ML estimates (not simulated directly)

ML-hybrid DFT (HSE06) predicts that K2LiFeO3(011) [Cmme, orthorhombic] (from the bulk band edges) has an ionization potential of 4.08 eV.
ML-DFT (r2SCAN) predicts that La2MgW [P4/mmm, tetragonal] has a predicted band gap of 0.00 eV.
ML-DFT (r2SCAN) gives NaZn4As3 [R-3m, rhombohedral] a static permittivity of 31.3.
ML-DFT (r2SCAN) predicts that the (100) surface of Ba7SrTi8O24 [I4mm] (from the bulk band edges) has an ionization potential of 5.52 eV.
ML-r2SCAN+rVV10 gives the V_S[0] defect in Cs6CdAs2S [R-3m, rhombohedral] (S-rich) a defect formation energy of 4.24 eV.
ML-DFT (r2SCAN) gives the V_Br[0] defect in Mn3Br20B6 [Fm-3m, cubic] (Br-rich) a defect formation energy of 2.49 eV.
ML-r2SCAN with HSE06 band edges predicts that P on Y's site in LiYZnP2 [P3m1] (in the growth that favours it most) (remark: further charges may be stable) has a formation energy with Fermi level in mid gap of 2.66 eV.
ML-r2SCAN+rVV10 predicts that K5LiO2Se [C2, monoclinic] has a predicted band gap of 1.63 eV.
ML-DFT (r2SCAN) gives amorphous silicon yttrium oxide (Si0.87Y0.13O1.935) (remark: a learned potential made the glass) a formation energy of -3.01 eV/atom.
ML-r2SCAN+rVV10 predicts that TlSr3P2Cl3 [Pbcm, orthorhombic] has a mean electron mass of 0.44 electron masses.
ML-r2SCAN+rVV10 with HSE06 band edges gives Ir (111) deposited on LaOBr (001) an electron barrier of 2.14 eV.
ML-r2SCAN on a learned potential's paths predicts that carbon vacancy (V_C) diffusion in NaCl-type MgC (path: the easiest) has a migration barrier of 1.87 eV.
ML-r2SCAN+rVV10 with HSE06 band edges predicts that the Ba3P14 (010)/InGa3N4 (010) [wurtzite (11-20)] heterointerface, fit 2 has a valence offset (film less substrate) of 0.38 eV.
ML-r2SCAN with hybrid band edges gives a-Ra0.7Al0.3O0.99N0.11/Ge (remark: a learned potential made the glass; this method failed a lab check) an electron barrier of 1.67 eV.
ML-r2SCAN with HSE06's shift predicts that amorphous Sb27As11S50Se12 (remark: a learned potential made the glass; this method failed a lab check) has a predicted Tauc gap of 1.73 eV.
an ML model of the study of a defect (r2SCAN+rVV10, against HSE06's band edges) predicts that the Sr_Sn defect in CdSnSbP [Cc, monoclinic] (remark: further charges may be stable) has a defect's formation energy in mid-gap, under the growth that favours it of 2.59 eV.